Formula  Space group  Theory  Result
orthorhombic V$_2$TaB$_4$  Immm  ML-r2SCAN meta-GGA  DOS at the Fermi level 0.357 per eV per atom
monoclinic FeBiCdO$_5$  P2$_1$/c  ML-r2SCAN+U  θ$_D$ 312 K
NdInGa$_{2}$Pt$_{3}$Pb  P$\bar{3}$m1, No. 164  ML-r2SCAN meta-GGA  θ$_D$ 194 K
NaOsSbO4(SeO4)  I-4  ML-r2SCAN meta-GGA  electron effective mass for density of states calculations 3.8 m₀
orthorhombic ordered LaSb$_{0.75}$P$_{0.25}$  Cmmm  ML-r2SCAN+rVV10  DOS at the Fermi level 0.074 per eV per atom
tetragonal MoAlBiO$_6$  P4$_2$nm  ML-r2SCAN meta-GGA  valence-band separation E$_{v1}$ − E$_{v2}$ within the VBM spin channel 0.178 eV
Ag2Cu3F10  C2/m  ML-r2SCAN meta-GGA  shear wave velocity 2.10 km/s
orthorhombic AlY$_3$Te$_6$  Cmc2$_1$  ML-r2SCAN+rVV10 and r2SCAN  mean LO phonon frequency ω$_{LO}$ 22.9 meV